These calculated values have been blurred a little, so none is exact.

System: a C dopant on an O site next to a vacant O site (C_O–Va_O) in ferroelectric orthorhombic hafnium oxide; functional: approximate HSE06; metastable transition level (−3/−4) above Ev: 5.49 eV.
For O on P's site next to interstitial H in zinc-blende InP (F-43m), approximate r2SCAN gives the metastable double donor level (+2/+1) above Ev as about 0.35 eV.
Our approximate r2SCAN estimate of the metastable transition level (−3/−4) above Ev for a F dopant on an O site next to a Ta dopant on a Hf site (F_O–Ta_Hf) in monoclinic HfZrO4 (HZO) (Pc, an ordered alloy) is 4.76 eV.
The approximate r2SCAN number for the metastable acceptor level (0/−1) above Ev of C on O's site next to F on O's site in HfZrO4 (Pc, an ordered alloy) is 1.60 eV.
The predicted metastable triple acceptor level (−2/−3) above Ev for a Si dopant on a Hf site next to the F interstitial (Si_Hf–F_i) in monoclinic hafnium oxide (remark: some electrons of Si_Hf–F_i(-3) may be the host's own; Si_Hf–F_i can rearrange into a lower defect), using approximate HSE06, is about 5.17 eV.
Method: approximate r2SCAN; property: metastable transition level (−5/−6) above Ev; structure: a C dopant on a Si site next to an O dopant on a N site (C_Si–O_N) in β-silicon nitride (P63/m); value: 4.18 eV.
Question: For Mg on Zr's site next to Nb on Zr's site in monoclinic ZrO2 (P21/c), what is the metastable acceptor level (0/−1) above Ev in approximate HSE06? Answer: 0.66 eV.
For a C dopant on an O site next to a N dopant on an O site (C_O–N_O) in monoclinic HfZrO4 (HZO) (Pc, an ordered alloy) (remark: C_O–N_O(+5) may not be converged; a level of C_O–N_O may be missing), approximate HSE06 gives the metastable transition level (+5/+4) above Ev as 3.1 eV.
The metastable acceptor level (0/−1) above Ev that approximate r2SCAN assigns to C on Si's site next to C on Si's site in beta-Si3N4 (P63/m) is 2.80 eV.
Note on a substitutional Bi impurity next to the Cl interstitial (Bi_Si–Cl_i) in c-silicon: metastable donor level (+1/0) above Ev with approximate HSE06 is 0.7 eV.
What does approximate r2SCAN give for the metastable transition level (+4/+3) above Ev of La on Hf's site next to S on O's site in monoclinic HfO2 (P21/c) (remark: the host may rearrange around La_Hf–S_O(+3); a level of La_Hf–S_O may be missing)? 0.10 eV.
With exchange and correlation described by approximate HSE06, the metastable double acceptor level (−1/−2) above Ev for a Ga dopant on a Zr site next to a Ge dopant on a Zr site (Ga_Zr–Ge_Zr) in monoclinic zirconia is 4.58 eV.
Our approximate HSE06 estimate of the metastable acceptor level (0/−1) above Ev for a Ca dopant on an Al site next to the H interstitial (Ca_Al–H_i) in α-alumina is about 6.62 eV.
With approximate r2SCAN, the metastable triple acceptor level (−2/−3) above Ev for a Ga dopant on a Hf site next to a La dopant on a Zr site (Ga_Hf–La_Zr) in monoclinic HfZrO4 (HZO) (Pc, an ordered alloy) is about 4.66 eV.
Result for a vacant Hf site (Va_Hf) in ferroelectric orthorhombic hafnium oxide (remark: v_Hf(-4) may not be converged; v_Hf can rearrange into a lower defect), approximate r2SCAN level, metastable transition level (−3/−4) above Ev: 1.39 eV.
Going by approximate HSE06, the metastable acceptor level (0/−1) above Ev for a F dopant on an O site next to a Mg dopant on a Hf site (F_O–Mg_Hf) in o-hafnium oxide (Pca21) should be -0.1 eV.
Using approximate HSE06, we find that the metastable transition level (−5/−6) above Ev for a P dopant on a Si site next to a P dopant on a Si site (P_Si–P_Si) in beta-silicon nitride (remark: P_Si–P_Si(-6) may not be converged; some electrons of P_Si–P_Si(-6) may be the host's own) is 4.8 eV.
